Estimated by a model fitted to DFT

We ran surrogate r²SCAN+rVV10 on a Ti6Ge5(010)/Cr3C(011) junction and found that its work of separation is 4.92 J/m².

When I41md TaP(101) on Fm-3m K2PtCl6(111) is calculated with surrogate r²SCAN+rVV10 (remark: this method failed a lab check: work of separation), the work of separation is 1.02 J/m².

We ran surrogate r²SCAN+rVV10 on a TiSe2(0001)/CaAgAs(0001) junction (remark: this method failed a lab check: work of separation) and found that its work of separation is 0.82 J/m².

When a ScPO4(110)/BaSiO3(001) junction is calculated with surrogate r²SCAN+rVV10, the work of separation is 0.7 J/m².

We ran surrogate r²SCAN+rVV10 on Ca(111) on MgF2(110) (rutile structure) (remark: this method failed a lab check: a work of adhesion's change between two substrates) and found that its work of separation is 0.7 J/m².

We ran surrogate r²SCAN+rVV10 on an YGe3(010)/KTaO3(110) junction (remark: this method failed a lab check: work of separation) and found that its work of separation is 1.71 J/m².

When a Ba2ZnSb2(110)/hexagonal CdS(10-10) junction is calculated with surrogate r²SCAN+rVV10, the work of separation is 0.6 J/m².

We ran surrogate r²SCAN+rVV10 on Pn-3m SiC2N4(100) on P42/mnm ZnF2(100) and found that its work of separation is 1.23 J/m².